Machine-learning estimates, not calculations

Interstitial I atoms in charge state +1 in ZrO2 [P42/nmc] (tetragonal) was studied in ML-estimated r2SCAN, where its long-range migration barrier equals 1.29 eV.

Within estimated r2SCAN, interstitial Cr atoms with charge 0 in bulk 2H-WS2 is found to have a rate-limiting migration barrier of 1.16 eV.